Neural-network predictions.

Calculations on Pd with Zn in solid solution (850 K) with ML-DFT (r2SCAN) yield an intergranular segregation free energy of -0.1 eV.
With ML-r2SCAN with HSE06's shift, we obtain for amorphous Ge41Se43Te16 (remark: a learned potential made the glass; this method failed a lab check) an estimated E_Tauc of 0.9 eV.
Calculations on Cs3KHg4Te4 [C2/m] with ML-r2SCAN+rVV10 yield a hole mass of 0.6 m₀.
Calculations on SnCo₂Ti₃ [P4/mmm, No. 123] with ML-DFT (r2SCAN) yield an estimated band-gap energy of 0.0 eV.
Calculations on ZrAcSbO₆(100) surface [P-1, No. 2] (from the bulk band edges) with ML-hybrid DFT (HSE06) yield an ionization potential of 7.0 eV.
Calculations on Ga₄O₁₁As₂ [P1, No. 1] with ML-DFT (r2SCAN) yield a modulus of elasticity in shear of 32 GPa.
With ML-DFT (r2SCAN), we obtain for the (101) surface of Be15Al2Si15P32 [P-4] a surface energy γ of 1.3 J/m².
With ML-DFT (r2SCAN), we obtain for ScAg on InAlP2(001) an interface energy per unit area of -1.1 J/m².
With ML-DFT (r2SCAN), we obtain for BaSc2F8 [C2/m] a hole mass of 6 m₀.
With ML-DFT (r2SCAN), we obtain for Ca₂AgV₂O₈ [C2/m, No. 12] (remark: without LO-TO splitting) a maximum zone-center phonon frequency (no LO-TO splitting) of 903 1/cm.
Calculations on amorphous Hf₀.₈₃B₀.₁₇O₁.₉₂ with ML-DFT (r2SCAN) (remark: a learned potential made the glass) yield a static dielectric constant of 17.
Calculations on an O-site vacancy in Ba₅SiO₄Cl₆ [C2/c, No. 15] with ML-r2SCAN with HSE06 band edges (remark: further charges may be stable) yield an acceptor ionization energy (1-/0) of 6.0 eV.
Calculations on In0.125Ga0.875As0.1875Sb0.8125/CdSe on InAs(001) with ML-HSE06 + SOC (remark: this method failed a lab check) yield a CBO (CdSe relative to In₀.₁₂₅Ga₀.₈₇₅As₀.₁₈₇₅Sb₀.₈₁₂₅) of -0.4 eV.
Calculations on vanadium at a substitutional site in Si [Fd-3m, No. 227] with ML-DD-RSH-CAM (remark: further charges may be stable) yield an acceptor ionization energy (1-/0) of 0.7 eV.
With ML-DFT (r2SCAN), we obtain for the BeTe(110)–Ti₃Pd₅ interface an interface energy per unit area of 0.5 J/m².
With ML-hybrid DFT (HSE06), we obtain for amorphous Sc₀.₄₄Y₀.₃₃Si₀.₂₃O₁.₆₂ (remark: a learned potential made the glass) an estimated gap with tail states of 5.4 eV.